Learned estimates of DFT results for real and hypothetical materials (not first-principles results):

Pd3Ag7 (C2/m) / ML-r2SCAN / Poisson ratio 0.363
AcNb3Ni9Mo6Se20 (P4/n) / ML-r2SCAN / Poisson ratio 0.274